Estimates, from a fitted model

Columns: ML-estimated melting point [kelvin]; ML-estimated Debye temperature [K]
Na11ReGe3O15 | 1200 385
niobium tetraiodide | 770 119
Zr₂Hg | 1600 255
Lu₂Si | 2100 268
Rb₃As₂I₉ | 760 117
Co₃Pd | 1600 397
LaK₃I₆ (Fm-3m, cubic) | 850 114
Gd₅F₃ | 1700 241
diphosphorus trisulfide | 580 226
Tb₂₆P₉Ru₈ (P4/mbm, tetragonal) | 1500 221
Na2S3 | 620 270
LuBr3 | 1200 136
As2SRh3Se | 1300 290
Br₆Sn₄Se | 590 140
SeOCl₂ | 260 149
Li₂AlGaSe₂S₂ | 1200 313
Te₃Bi₂Se₂ | 820 147
YbW2 | 2200 234
CeIn₁₃ | 620 152
Na₃MgFe₃Re₂O₁₄ | 1300 426
arsenic(III) fluoride | 300 186
Sc₂Zn₃O₆ | 2100 498
ZnCd₃Se₄O₁₂ | 980 281
H₄C₅Se₂Cl₂O | 440 196
TiNi₂ | 1500 440
Zr₀.₉₀₂₄Cs₀.₂₂₅₆Se₂ | 1600 177
K₃CeBr₆ | 910 151
LiI₃ | 480 119
Ce₂₆Sn₉Ru₈ | 1200 163
NH4HCl2 | 420 294
Sm₃Mg₂In₃PtO₁₃ | 1900 424